Output of a DFT surrogate for possibly hypothetical materials (not calculations)

compound	symmetry	system	theory	remark	result
Ni2ZrTe2	P63/mmc	Zr and Te on each other's sites, charge: 0	ML-r2SCAN+rVV10	-	site-exchange energy for two neighboring atoms 4.47 eV
β-Al0.5In0.25Ga1.25O3–β-AlInxGa1−xO3 (x = 0.25) heterointerface grown on β-Al1.25Ga0.75O3(001)	-	-	an ML model of a dielectric-dependent hybrid with spin–orbit coupling	this method failed a lab check	conduction band offset of β-AlIn0.25Ga0.75O3 with respect to β-Al0.5In0.25Ga1.25O3 0.38 eV
Cs2HfBrCl5	I4mm, no. 107	-	ML-r2SCAN+rVV10	-	estimated energy band gap 4.14 eV
SrFeIn6 intermetallic	P4/mmm, no. 123	neutral In vacancy (VIn), In-rich	ML-r²SCAN	-	defect formation enthalpy ΔH_f 0.77 eV
Ba2SiO4	Pnma	neutral Ba vacancy, Ba-rich	ML-r²SCAN	-	defect formation enthalpy ΔH_f 9.42 eV
In4Si (indium silicide)	P2_1/m, no. 11	(2 0 -5) surface plane	ML-GGA-PBEsol	-	specific surface energy 0.44 J m⁻²
W11MoO36 (tungsten molybdenum oxide)	Pmmm, no. 47	-	ML-r2SCAN+rVV10	-	shear modulus G 91 GPa
germanium ditelluride	I-42d, no. 122	-	ML-HSE06+D3	-	ΔE_f -0.02 eV per atom
amorphous 69.3SiO2–22.2Al2O3–8.5Y2O3 (mol%)	-	-	ML-r²SCAN	a learned potential made the glass	energy of formation (E_form) -3.09 eV per atom
CaLaZn36Cd2In5	P4mm	-	ML-r²SCAN	-	bulk modulus 74 GPa
Ca2BiO2	I4/mmm	Bi and Ca on each other's sites, charge: 0	ML-r²SCAN	-	site-exchange energy for two neighboring atoms 5.33 eV
Sr5MgZrTa4N12 (0 2 1)	Pbcn, no. 60	-	ML-r2SCAN+rVV10	-	valence band maximum below the vacuum level 3.33 eV
FeCu6In5 intermetallic	Cmmm, no. 65	(0 1 0) surface plane	ML-RPBE	-	ΔE_C (RPBE) 3.40 eV
Ir4BGa	P4/mmm, no. 123	-	ML-r²SCAN	-	estimated energy band gap 0.00 eV
amorphous 76.5GeO2–20.4Al2O3–3.1Y2O3 (mol%)	-	-	ML-r²SCAN	a learned potential made the glass	estimated electronic gap counting tail states 3.68 eV
Mg3Mn2N4	Pmmn	neutral Mg vacancy, Mg-rich	ML-GGA-PBEsol	-	defect formation enthalpy ΔH_f 2.99 eV